Machine-learning estimates for known or invented materials (not first-principles results)

At the ML-r2SCAN meta-GGA level, Ir5Ga in Cmmm, orthorhombic shows a bulk modulus (K) of 311 GPa.